ML-r2SCAN meta-GGA gives a neutral germanium-site vacancy in Nb5Ge4 in No. 62 (Ge-rich regime) a ΔM_tot of 0.00 μ_B.
ML-r2SCAN meta-GGA gives a neutral V vacancy in PdCo4VS8 in R3m (V-rich) a ΔM_tot of 0.28 μ_B.